These calculated values have been blurred a little, so none is exact.

Entry for Y on La's site next to interstitial O in hexagonal La2O3 (P-3m1): approximate r²SCAN metastable transition level ε(+2/+1) measured from the VBM = 0.8 eV.
The approximate r²SCAN data give the transition level ε(+1/0) measured from the VBM for a Ta substitutional on Hf paired with an Al substitutional on Hf in monoclinic HfO2 as about 0.01 eV.
Based on approximate HSE, the impurity energy difference (In0.5Al0.5P bulk minus In0.5Ga0.5P bulk) for Cl as an interstitial at the interface of In0.5Al0.5P on In0.5Ga0.5P(001) (1.55×10¹⁴ per cm²) is estimated at about -0.15 eV.
With approximate r2SCAN+rVV10 with HSE06 band edges, the CBM of WTeSe relative to BiOBr for WTeSe on BiOBr is 1.29 eV.
As for Se substituting for Si in the film (site 5, 6 Ti and 2 Si neighbors) of the amorphous Ti0.50Si0.50/Si contact (wide sample 4), the energy of segregation from the bulk with approximate HSE06 with spin–orbit coupling comes out at -1.88 eV.
Evaluating the bulk-to-interface segregation energy ΔE_seg (Al0.25Ga0.75N bulk reference) for the Al0.25Ga0.75N/GaN(0001) heterojunction with an interfacial F interstitial (2.85·10¹⁴ at./cm²) with approximate HSE gives about -0.1 eV.
System: an O interstitial in hexagonal La2O3 (P-3m1); functional: approximate r²SCAN; transition level ε(0/-2) measured from the VBM: about 1.87 eV.
With the approximate r²SCAN functional, the migration energy for two-dimensional diffusion in the (0 0 1) plane for Hf hopping between interstitial positions in AlN (2+ charge state) works out to 2.35 eV.
If you need the metastable transition level ε(+4/+3) measured down from the CBM for a N substitutional on O paired with a Mg substitutional on Zn in ZnGaInO4 (P2/m, ordered arrangement of the alloy atoms) (remark: Mg_Zn–N_O(+4) has rearranged away from the named sites; Mg_Zn–N_O(+4) may not be converged), approximate HSE gives about 2.65 eV.
The approximate HSE06 with spin–orbit coupling data give the electron injection barrier shift for As for Ge in plane 4 (site 3, with 2 Ge and 2 Si as neighbours) at a contact of amorphous Ti0.50(Si,Ge)0.50 on Si0.5Ge0.5, sample 22 as about -0.7 eV.
For the binding energy E_b (> 0 is attractive) for neutral defects for an Y substitutional on Al paired with a Si substitutional on Al in corundum (Al2O3), the approximate HSE value is about 0.41 eV.
The approximate r²SCAN prediction for the dopant energy on the Ga sublattice deep inside Al0.5Ga0.5As, relative to the primary interface site of B in place of Al or Ga at the interface of Al0.5Ga0.5As on GaAs(001) (1.56×10¹⁴ per cm²) is 0.13 eV.
The transition level ε(0/-2) measured from the VBM obtained with approximate r²SCAN for an O interstitial paired with a Ti substitutional on Hf in monoclinic HfO2 is 1.5 eV.
Q: What is the approximate r²SCAN bulk-to-interface segregation energy ΔE_seg (Si0.75Ge0.25 bulk reference) for Tl substituting for Ge or Si at the Si/Si0.75Ge0.25(001) interface (1.66·10¹⁴ at./cm²) (remark: the alloy is an ordered stand-in)? A: about -0.1 eV.
For C migration by the interstitial mechanism in BN (P63/mmc, hexagonal, charge -2), approximate r²SCAN gives the migration energy for two-dimensional diffusion in the (0 0 1) plane as 0.72 eV.
